Surrogate-model predictions

The Mo_Si-Sn_Si pair in sinoite (Si2N2O) was studied in surrogate HSE06, where its association energy for Mo_Si(+1) + Sn_Si(0) → Mo_Si–Sn_Si(+1) equals 0.14 eV.
Within estimated HSE06, C substituting for Ga next to Li in place of one Ga atom in β-Ga2O3 in C2/m is found to have a charge-conserving binding energy for C_Ga(+1) + Li_Ga(-2) → C_Ga–Li_Ga(-1) of 1.4 eV.
Within ML-HSE06, a silicon interstitial beside a Zn_Si substitution in zircon, ZrSiO4 is found to have an energy lowering upon pairing, Zn_Si(-2) + Si_i(+2) → Zn_Si–Si_i(0) of 2.8 eV.
Within ML-HSE06, the first-neighbour pair formed by Ag on the Si sublattice and a single As atom replacing Si in silicon is found to have an energy lowering upon pairing, Ag_Si(-2) + As_Si(+1) → Ag_Si–As_Si(-1) of 1.35 eV.
A defect pair of a P-on-O substitution and a vanadium interstitial in rutile GeO2 in No. 136 was studied in estimated HSE06 hybrid DFT, where its association energy (energy cost of separating the pair) for (P_O–vanadium_i)^6+ from P_O^3+ + vanadium_i^3+ equals -1.35 eV.
Within estimated HSE06, substitutional K on the Si site with P at a site normally held by Si as its nearest neighbour in β-Si3N4 is found to have a binding energy when E_F lies at the conduction band's bottom of -1.77 eV.
Tungsten in place of one gallium atom paired with a F_i interstitial in cubic GaAs was studied in ML-estimated HSE06, where its binding energy in the neutral charge state equals 1.53 eV.
Within ML-HSE06, the Fe_Zn-Mo_Zn pair in ZnTe in F-43m is found to have a neutral complex dissociation energy of 0.17 eV.
The Lu_Al-V_O pair in θ-Al2O3 was studied in ML-predicted HSE06, where its neutral-state association energy equals 0.49 eV.
A Cu interstitial paired with a H atom at an interstitial site in α-quartz SiO2 was studied in ML-predicted HSE06, where its energy gain upon Cu_i(+1) + H_i(-1) → Cu_i–H_i(0) equals 2.32 eV.
The nearest-neighbour configuration of Lu occupying one Si site and Zn at a site normally held by Si in 4H-SiC was studied in ML-estimated HSE06, where its binding energy (positive if they attract) (Fermi level at the conduction band's bottom) equals -0.83 eV.
Y on Hf's site next to interstitial N in monoclinic HfO2 in P21/c was studied in surrogate HSE06, where its energy lowering upon pairing, Y_Hf(-1) + N_i(0) → Y_Hf–N_i(-1) equals 0.25 eV.